Surrogate-model predictions

1. Fm-3m Co2FeAl(100) on top of C2/m PaOBr3(10-1): surrogate r2SCAN+rVV10 (remark: this method failed a lab check: work of separation) work of separation 0.9 J/m²
2. Sb(0001) in contact with BiOCl(001): surrogate r2SCAN+rVV10 (remark: this method failed a lab check: a work of adhesion's change between two substrates) work of separation 0.26 J/m²
3. Fd-3m LuIr2(111) on top of R-3m Sr3P2O8(0001): surrogate r2SCAN+rVV10 (remark: this method failed a lab check: work of separation) work of separation 1.95 J/m²
4. P63/mmc Zr(10-11) on top of Cccm SrGa2Te4(110): surrogate r2SCAN+rVV10 (remark: this method failed a lab check: work of separation) work of separation 2.48 J/m²
5. Cmcm SnSe(010) on top of Imma Zn2SnO4(001) [spinel (100)]: surrogate r2SCAN+rVV10 work of separation 1.07 J/m²
6. Fm-3m Ni(111) on top of Fd-3m NdMg2(100): surrogate r2SCAN+rVV10 work of separation 3.08 J/m²
7. P-31m Ta2N(10-10) on Fm-3m Au(111): surrogate r2SCAN+rVV10 work of separation 3.13 J/m²
8. Pm-3m RuAl(100) on Cmcm Zr3AlN(001): surrogate r2SCAN+rVV10 work of separation 5.61 J/m²
9. P6/mmm ThIr5(0001) on Pnnm CuSe2(101): surrogate r2SCAN+rVV10 work of separation 2.99 J/m²
10. Pnma Nb2C(201) on P63/mmc Er(0001): surrogate r2SCAN+rVV10 work of separation 3.65 J/m²
11. Pb(001) in contact with Zr-terminated ZrB2(0001): surrogate r2SCAN+rVV10 (remark: this method has passed no lab check, and failed one on pairs that react) work of separation 2.48 J/m²
12. Pm-3m CsPbCl3(110) on P63/m Si3N4(10-10): surrogate r2SCAN+rVV10 work of separation 1.03 J/m²
13. Pm-3m SrTl(100) on top of R-3m TlErS2(0001): surrogate r2SCAN+rVV10 (remark: this method failed a lab check: work of separation) work of separation 1.01 J/m²
14. Immm V3B4(110) on Cmcm NbB(001): surrogate r2SCAN+rVV10 work of separation 4.11 J/m²
15. P63mc ZnO(11-20) on top of P2/c YTaO4(001): surrogate r2SCAN+rVV10 work of separation 1.99 J/m²
16. C2/m Hf2Te(100) on top of I4/mcm Nb5Ge3(110): surrogate r2SCAN+rVV10 work of separation 2.57 J/m²